Surrogate-model predictions

Calculations on CuZn(110) on CaCO3(10−14) (calcite structure) with surrogate r2SCAN+rVV10 (remark: this method failed a lab check: a work of adhesion's change between two substrates) yield a work of separation of 0.57 J/m^2. With surrogate r2SCAN+rVV10, we obtain for P-421c Pd4Se(001) on R-3m CdCN2(01-12) (remark: this method failed a lab check: work of separation) a work of separation of 1.29 J/m^2. Calculations on the interface between Au(111) and tetragonal zirconia-type ZrO2(101) with surrogate r2SCAN+rVV10 (remark: this method failed a lab check: a work of adhesion's change between two substrates) yield a work of separation of 0.65 J/m^2. Calculations on Al3Sc(111) on TaN(110) (rock salt structure) with surrogate r2SCAN+rVV10 (remark: this method has passed no lab check, and failed one on pairs that react) yield a work of separation of 3.29 J/m^2.